Surrogate-model predictions

{"compound": "Pt2Si(100) [I4/mmm] covered by YSi2(001) [I41/amd]", "method": "ML-predicted r²SCAN+rVV10", "work of separation [J/m²]": 2.93}
{"compound": "Cd(0001) on MgF2(101) (rutile structure)", "method": "ML-predicted r²SCAN+rVV10", "remark": "this method failed a lab check: a work of adhesion's change between two substrates", "work of separation [J/m²]": 0.3}
{"compound": "Fd-3m YNi2(111) on P-3m1 BaMg2Bi2(0001)", "method": "ML-predicted r²SCAN+rVV10", "remark": "this method failed a lab check: work of separation", "work of separation [J/m²]": 2.09}
{"compound": "Cmmm BiTi8O7(010) on Fm-3m Au(111)", "method": "ML-predicted r²SCAN+rVV10", "work of separation [J/m²]": 1.87}
{"compound": "Pm-3m MgAg(111) on Fm-3m Co2FeAl(110)", "method": "ML-predicted r²SCAN+rVV10", "work of separation [J/m²]": 2.58}
{"compound": "RbLuSe2(11-20) [R-3m] covered by MoO2(100) [P42/mnm]", "method": "ML-predicted r²SCAN+rVV10", "remark": "this method failed a lab check: work of separation", "work of separation [J/m²]": 0.73}
{"compound": "Pm-3m AuZn(110) on I4/mcm Ta5Ge3(110)", "method": "ML-predicted r²SCAN+rVV10", "work of separation [J/m²]": 3.16}
{"compound": "Sr2TiO4(001) [I4/mmm] covered by TiSi2(010) [Cmcm]", "method": "ML-predicted r²SCAN+rVV10", "remark": "this method failed a lab check: work of separation", "work of separation [J/m²]": 1.28}
{"compound": "MnTiO3(01-12) [R-3] covered by MgNb2O6(100) [Pbcn]", "method": "ML-predicted r²SCAN+rVV10", "work of separation [J/m²]": 1.55}
{"compound": "Zn(0001) [P63/mmc] covered by LiPd(0001) [P-6m2]", "method": "ML-predicted r²SCAN+rVV10", "work of separation [J/m²]": 2.24}
{"compound": "MgTi2O5(110) [Cmcm] covered by LiPb(10-11) [R-3m]", "method": "ML-predicted r²SCAN+rVV10", "remark": "this method failed a lab check: work of separation", "work of separation [J/m²]": 1.13}
{"compound": "P63/mmc Pt2B(0001) on I4/mmm ZrAl3(101)", "method": "ML-predicted r²SCAN+rVV10", "work of separation [J/m²]": 4.55}
{"compound": "Li2O(111) [Fm-3m] covered by Dy(0001) [P63/mmc]", "method": "ML-predicted r²SCAN+rVV10", "remark": "this method failed a lab check: work of separation", "work of separation [J/m²]": 0.69}
{"compound": "HfSi(210) [Pnma] covered by Nb3Au(100) [Pm-3n]", "method": "ML-predicted r²SCAN+rVV10", "work of separation [J/m²]": 3.89}
{"compound": "Nb3Au(100) [Pm-3n] covered by Fe(110) [Im-3m]", "method": "ML-predicted r²SCAN+rVV10", "work of separation [J/m²]": 4.31}
{"compound": "Ta(100) [Im-3m] covered by NiB(010) [Cmcm]", "method": "ML-predicted r²SCAN+rVV10", "work of separation [J/m²]": 4.57}